The numbers that follow are not calculations or measurements: all are machine-learned estimates of what the specified method would give. Some random noise has been added.

Within the ML-HSE06 approximation, the binding energy (> 0 is attractive) for neutral defects for As on Ge's site next to Mg on Ge's site in zinc-blende SiGe (F-43m, an ordered alloy) takes the value 1.3 eV.
Modelling the GaSn3V complex in diamond cubic elemental silicon (Fd-3m, cubic) (remark: all defects neutral) with ML-HSE06, one finds that the total vacancy-dopant binding energy is 3.72 eV.
Turning to an extra vanadium atom between lattice sites bound to a vacancy decorated with two Bi on adjacent substitutional sites in Si (remark: all defects neutral), the ML-HSE06 interstitial-to-cluster binding energy amounts to 2.22 eV.
Q: What is the ML-HSE06 binding energy (positive means attraction) for neutral pair from neutral constituents for a complex of a tungsten-on-germanium substitution and a fluorine-on-silicon substitution in zinc-blende Si$_{0.5}$Ge$_{0.5}$ (ordered mixed crystal)? A: 2.4 eV.
Based on ML-HSE06, the binding energy (positive if they attract) (between neutral defects) for Pd incorporated on the Si sublattice paired with C incorporated on the Si sublattice (PdSi–CSi) in zinc-blende SiGe (an ordered alloy) is estimated at 0.16 eV.
Note that the ML-HSE06 E_bind (energy cost of separating the pair) for neutral defects for the complex formed by a substitutional Nb dopant and a substitutional Sc dopant (NbSi–ScSi) in diamond cubic Si (Fd-3m) is about 3.33 eV.
